{"compound": "CaMg(CO3)2", "space_group": "R-3c", "system": "interstitial O, in the growth that favours it most", "method": "ML-r2SCAN with HSE06 band edges", "remark": "further charges may be stable", "formation energy with the Fermi level at midgap [eV]": 2.4}
{"compound": "AcNbO₄", "space_group": "#14", "system": "V_{O} center, in the growth that favours it most", "method": "ML-r2SCAN with HSE06 band edges", "remark": "further charges may be stable", "formation energy with the Fermi level at midgap [eV]": -1.2}
{"compound": "half-Heusler DyPtSb", "system": "N_{Sb} center, in the growth that favours it most", "method": "ML-r2SCAN with HSE06 band edges", "remark": "further charges may be stable", "formation energy with the Fermi level at midgap [eV]": 4.3}
{"compound": "K₈Ta₂O₉", "space_group": "#119", "system": "V_{K} center, in the growth that favours it most", "method": "ML-r2SCAN with HSE06 band edges", "remark": "further charges may be stable", "formation energy with the Fermi level at midgap [eV]": 0.4}
{"compound": "CsSmSiS₄", "space_group": "#19", "system": "Ba_{Cs} center, in the growth that favours it most", "method": "ML-r2SCAN+rVV10 with HSE06 band edges", "remark": "further charges may be stable", "formation energy with the Fermi level at midgap [eV]": 0.3}
{"compound": "Pb2Sc2O5", "space_group": "Ima2", "system": "F on O's site", "method": "an ML model of the study of a defect (r2SCAN+rVV10, against HSE06's band edges)", "remark": "further charges may be stable", "defect formation energy (DFE) with E_F at the center of the band gap, under defect-favoring growth conditions [eV]": 0.1}
{"compound": "MgGe₃N₄", "space_group": "#19", "system": "Y_{Mg} center", "method": "an ML model of the study of a defect (r2SCAN, against HSE06's band edges)", "remark": "further charges may be stable", "defect formation energy (DFE) with E_F at the center of the band gap, under defect-favoring growth conditions [eV]": 1.5}
{"compound": "MgZn3O4", "space_group": "P-43m", "system": "interstitial Zn, in the growth that favours it most", "method": "ML-r2SCAN with HSE06 band edges", "remark": "further charges may be stable", "formation energy with the Fermi level at midgap [eV]": 1.0}
{"compound": "Cd₂ZnTe₃", "space_group": "#9", "system": "In_{Cd} center, in the growth that favours it most", "method": "ML-r2SCAN+rVV10 with HSE06 band edges", "remark": "further charges may be stable", "formation energy with the Fermi level at midgap [eV]": 0.1}
{"compound": "cotunnite-type calcium difluoride", "system": "Cr_{Ca} center, in the growth that favours it most", "method": "ML-r2SCAN with HSE06 band edges", "remark": "further charges may be stable", "formation energy with the Fermi level at midgap [eV]": 0.6}
{"compound": "Ca2SnO4", "space_group": "Pbam", "system": "Cl on O's site, in the growth that favours it most", "method": "ML-r2SCAN with HSE06 band edges", "remark": "further charges may be stable", "formation energy with the Fermi level at midgap [eV]": 1.1}
{"compound": "ZnBe₃Se₄", "space_group": "#215", "system": "F_{Se} center", "method": "an ML model of the study of a defect (r2SCAN, against HSE06's band edges, with one trapped carrier's self-interaction removed)", "remark": "further charges may be stable", "defect formation energy (DFE) with E_F at the center of the band gap, under defect-favoring growth conditions [eV]": 2.1}
{"compound": "ordered Ge₀.₁₂₅Si₀.₈₇₅", "space_group": "#215", "system": "P_{Ge} center, in the growth that favours it most", "method": "ML-r2SCAN with HSE06 band edges", "remark": "further charges may be stable", "formation energy with the Fermi level at midgap [eV]": 0.2}
{"compound": "Sr₃Ta₆Si₄O₂₆", "space_group": "#189", "system": "Ti_{Ta} center, in the growth that favours it most", "method": "ML-r2SCAN with HSE06 band edges", "remark": "further charges may be stable", "formation energy with the Fermi level at midgap [eV]": 0.5}
{"compound": "potassium fluorogermanate (K₂GeF₆)", "space_group": "#164", "system": "Sb_{Ge} center, in the growth that favours it most", "method": "ML-r2SCAN with HSE06 band edges", "remark": "further charges may be stable", "formation energy with the Fermi level at midgap [eV]": -0.4}
{"compound": "NdOCl", "space_group": "P4/nmm", "system": "Zr on Nd's site, in the growth that favours it most", "method": "ML-r2SCAN with HSE06 band edges", "remark": "further charges may be stable", "formation energy with the Fermi level at midgap [eV]": -0.5}
{"compound": "TaVO₅", "space_group": "#14", "system": "Cl_{O} center, in the growth that favours it most", "method": "ML-r2SCAN with HSE06 band edges", "remark": "further charges may be stable", "formation energy with the Fermi level at midgap [eV]": -0.1}
{"compound": "Zr3TiO8", "space_group": "I-42m", "system": "interstitial Cd", "method": "an ML model of the study of a defect (r2SCAN, against HSE06's band edges)", "remark": "further charges may be stable", "defect formation energy (DFE) with E_F at the center of the band gap, under defect-favoring growth conditions [eV]": 3.7}
{"compound": "elemental silicon (Si)", "space_group": "#194", "system": "O_{Si} center, in the growth that favours it most", "method": "ML-r2SCAN with HSE06 band edges", "remark": "further charges may be stable", "formation energy with the Fermi level at midgap [eV]": 3.4}
{"compound": "Ag₂AlBTe₄", "space_group": "#82", "system": "V_{Te} center, in the growth that favours it most", "method": "ML-r2SCAN with HSE06 band edges", "remark": "further charges may be stable", "formation energy with the Fermi level at midgap [eV]": 2.4}
{"compound": "Sr₂Ge₂Se₅", "space_group": "#14", "system": "F_{Se} center, in the growth that favours it most", "method": "ML-r2SCAN+rVV10 with HSE06 band edges", "remark": "further charges may be stable", "formation energy with the Fermi level at midgap [eV]": 1.1}
{"compound": "Cd₂OSe", "space_group": "#122", "system": "Ba_{Cd} center, in the growth that favours it most", "method": "ML-r2SCAN with HSE06 band edges", "remark": "further charges may be stable", "formation energy with the Fermi level at midgap [eV]": 1.4}
{"compound": "Mg3Zr6Si3Sn2O23", "space_group": "Fddd", "system": "interstitial Si, in the growth that favours it most", "method": "ML-r2SCAN with HSE06 band edges", "remark": "further charges may be stable", "formation energy with the Fermi level at midgap [eV]": 5.0}
{"compound": "arsenic(III) telluride (As₂Te₃)", "space_group": "#166", "system": "Hᵢ center", "method": "an ML model of the study of a defect (r2SCAN+rVV10, against HSE06's band edges)", "remark": "further charges may be stable", "defect formation energy (DFE) with E_F at the center of the band gap, under defect-favoring growth conditions [eV]": 1.5}
{"compound": "BeS", "space_group": "P63mc", "system": "N on S's site, in the growth that favours it most", "method": "ML-r2SCAN with HSE06 band edges", "remark": "further charges may be stable", "formation energy with the Fermi level at midgap [eV]": 0.9}
{"compound": "Sn2TeSe", "space_group": "R3m", "system": "Se on Sn's site, in the growth that favours it most", "method": "ML-r2SCAN+rVV10 with HSE06 band edges", "remark": "further charges may be stable", "formation energy with the Fermi level at midgap [eV]": 0.6}
{"compound": "ordered Mg₀.₂Cd₀.₈Se", "space_group": "#82", "system": "Pm_{Mg} center, in the growth that favours it most", "method": "ML-r2SCAN with HSE06 band edges", "remark": "further charges may be stable", "formation energy with the Fermi level at midgap [eV]": 0.5}
{"compound": "magnesium tungsten oxide (MgWO₄)", "space_group": "#13", "system": "Li_{Mg} center, in the growth that favours it most", "method": "ML-r2SCAN with HSE06 band edges", "remark": "further charges may be stable", "formation energy with the Fermi level at midgap [eV]": 0.5}
{"compound": "Na3PoF", "space_group": "Pm-3m", "system": "interstitial Ni", "method": "an ML model of the study of a defect (r2SCAN+rVV10, against HSE06's band edges, with one trapped carrier's self-interaction removed)", "remark": "further charges may be stable", "defect formation energy (DFE) with E_F at the center of the band gap, under defect-favoring growth conditions [eV]": 2.3}
{"compound": "Lu₃CuO₅", "space_group": "#187", "system": "Lu_{O} center, in the growth that favours it most", "method": "ML-r2SCAN with HSE06 band edges", "remark": "further charges may be stable", "formation energy with the Fermi level at midgap [eV]": 7.1}
{"compound": "LiTa3O8", "space_group": "C2/c", "system": "Mn on Li's site, in the growth that favours it most", "method": "ML-r2SCAN with HSE06 band edges", "remark": "further charges may be stable", "formation energy with the Fermi level at midgap [eV]": -2.0}
{"compound": "MgAl2SiAs4", "space_group": "I-42m", "system": "Li on Mg's site, in the growth that favours it most", "method": "ML-r2SCAN with HSE06 band edges", "remark": "further charges may be stable", "formation energy with the Fermi level at midgap [eV]": 0.4}